Neural-network predictions (not calculations).

[ML-r2SCAN meta-GGA] TiGa3 contact to AlSb(001): interfacial energy = 1.12 J/m²
[ML-r²SCAN+rVV10] TiSi2(021) [Cmcm] on top of cubic CaTe(100) (remark: this method failed a lab check): ideal work of separation = 0.57 J/m²
[ML-r²SCAN+rVV10] tetragonal TiGa3(112) on top of trigonal Se(10-10), fit 2 (remark: this method failed a lab check): ideal work of separation = 1.60 J/m²
[ML-HSE06+SOC] Ge0.0625Si0.9375/Ge0.28125Si0.71875 heterostructure, (110) orientation, at the in-plane lattice constant of GaAs (remark: this method failed a lab check): ΔEc (Si0.71875Ge0.28125 relative to Si0.9375Ge0.0625) = 0.14 eV
[ML-r²SCAN+rVV10] tetragonal ordered ZnTe0.25Se0.75 [I-42m, tetragonal], temperature: 300: r2SCAN-BTE orientationally averaged lattice thermal conductivity at 300 K in the isotopically pure limit = 13.9 W/(m·K)
[ML-r²SCAN+rVV10 with HSE06 band edges] In(101) on LaGaO3(100) (orthorhombic perovskite structure): n-SBH = 1.69 eV
[ML-r²SCAN on a learned potential's paths] orthorhombic La4ScAg3 [Pmmm, orthorhombic], Sc_i diffusion, path: the easiest: migration energy ΔEm = 0.36 eV
[ML-PBE0] orthorhombic KScTi2O6 [Pmc2_1, orthorhombic]: ion-clamped dielectric constant = 4.34
[ML-r²SCAN+rVV10 with HSE06 band edges] Fm-3m BaF2(111) on P63mc BeO(11-20): ΔEv (BaF2 relative to BeO) = -1.97 eV
[ML-r2SCAN meta-GGA] amorphous Co73Si14B13 (remark: a learned potential made the glass): energy of formation ΔEf = -0.05 eV/atom
[ML-r²SCAN+rVV10] Mg2BiSe2 homobilayer (remark: this method failed a lab check): W_sep = 0.323 J/m²
[ML-r²SCAN+rVV10 with HSE06 band edges] I4/mcm Hf2Si(101) on I-42d SiO2(101) (remark: this method failed a lab check): n-SBH = 2.63 eV